Machine-learning estimates, not calculations

Formula & Space group & System & Theory & Result \\
\hline
diamond cubic elemental silicon & - & complex formed by vanadium at a substitutional site and Zn at a substitutional site & surrogate HSE06 & binding energy for ($\mathrm{vanadium_{Si}}$-$\mathrm{Zn_{Si}}$)$^{0}$ formed from $\mathrm{vanadium_{Si}}^{+}$ + $\mathrm{Zn_{Si}}^{-}$ (positive if bound) 1.31 eV \\
CuAu-I ordered InGaAs2 & - & complex of substitutional Re on the Ga site and Ti at a site normally held by In at nearest-neighbour separation, an ordered alloy & estimated HSE06 & complex binding energy, Re_Ga(+1) + Ti_In(+1) → Re_Ga–Ti_In(+2) -0.19 eV \\
3C-GaP & - & O-on-P substitution with Sc on the Ga sublattice as its nearest neighbour & estimated HSE06 & pair binding energy at total charge -1 0.88 eV \\
α-SnO & P4/nmm & P_O-Si_Sn complex & ML-HSE06 & binding energy when E_F lies at the conduction band's bottom 0.28 eV \\
germanium & - & first-neighbour pair formed by the H_i defect and the Ag_Ge substitutional defect & surrogate HSE06 & association energy for Ag_Ge(-1) + H_i(+1) → Ag_Ge–H_i(0) 1.06 eV \\
zinc-blende GaAs & F-43m & substitutional B on the Ga sublattice paired with F substituting for As & ML-HSE06 & neutral-state association energy 0.47 eV \\
m-ZrO$_2$ & - & defect pair of interstitial vanadium and a Cl-on-O substitution & estimated DFT-HSE06 & E$_b$ for neutral pair from neutral constituents (> 0 is attractive) 0.66 eV \\
SiGe, ordered as zinc blende (the real alloy is random) & - & Sn on Ge's site next to a vacancy of Ge & ML-estimated HSE06 & binding energy, neutral complex from neutral partners 0.46 eV \\
HfZrO4 & Pc & La replacing a Hf atom next to Zr on the Hf site, an ordered alloy & surrogate HSE06 & pair binding energy at total charge -3 -0.07 eV \\
2H-MoS2 & - & Lu_Mo-Mg_Mo pair & ML-predicted HSE06 & binding energy (positive if they attract) (Lu_Mo(-1) + Mg_Mo(-1) → Lu_Mo–Mg_Mo(-2)) 0.08 eV \\
4H-SiC & P63mc & Cl on C's site next to O on C's site & estimated HSE06 & binding energy (positive if they attract) (Fermi level at the conduction band's bottom) 1.23 eV \\
polar orthorhombic HfO2 & - & complex of an interstitial Mn atom and a single F interstitial at nearest-neighbour separation & ML-HSE06 & charge-conserving binding energy for F_i(-1) + Mn_i(+4) → F_i–Mn_i(+3) 1.06 eV \\
θ-Al2O3 & C2/m & nearest-neighbor pair of Na substituting for Al and Mg in place of one Al atom & estimated HSE06 & defect-pair binding energy for Mg_Al(0) + Na_Al(0) → Mg_Al–Na_Al(0) 0.84 eV \\
wurtzite GaN & P63mc & Ga at an interstitial site with an extra Mn atom between lattice sites as its nearest neighbour & surrogate HSE06 & binding energy (positive if they attract) (Fermi level at the valence band's top) -2.53 eV \\
quartz-type GeO2 & - & one Mg atom in place of a host Ge atom immediately neighbouring F at a site normally held by O & ML-HSE06 & E_B (neutral) 4.41 eV \\
zinc-blende InP & - & one Ca atom in place of a host In atom and Cd on the In sublattice side by side & ML-predicted HSE06 & complex binding energy with E_F at mid-gap -0.31 eV \\
wurtzite AlN & - & K on Al's site next to interstitial Be & ML-estimated HSE06 & neutral complex dissociation energy 7.52 eV \\
hexagonal La2O3 & - & complex of a C atom occupying an O site and a P_La substitution & surrogate HSE06 & stabilization energy of the pair in C_O(-2) + P_La(-2) → C_O–P_La(-4) 0.96 eV \\
rutile TiO2 & - & As_O-Cl_i complex & ML-estimated HSE06 & binding energy in the neutral charge state 0.66 eV \\
2H-WSe2 & - & Sn on the W sublattice as a nearest neighbour of a single Br atom replacing Se & ML-HSE06 & complex binding energy with E_F at mid-gap 1.05 eV \\
C-type Y$_{2}$O$_{3}$ & - & interstitial vanadium adjacent to a vacant O site & ML-HSE06 & binding energy (positive if they attract) (v_O(0) + vanadium_i(+1) → v_O–vanadium_i(+1)) 0.92 eV \\
bixbyite In2O3 & - & interstitial K beside a Cu atom occupying an In site & estimated HSE06 & binding energy in the neutral charge state 2.16 eV \\
2H-WS2 & - & Mg_W substitution next to Y substituting for W & ML-predicted HSE06 & pair binding energy at total charge -3 -0.35 eV \\
α-quartz SiO2 & - & interstitial Si atom in the first coordination shell of C on the O sublattice & estimated HSE06 & binding energy of the pair in charge state +2 3.1 eV \\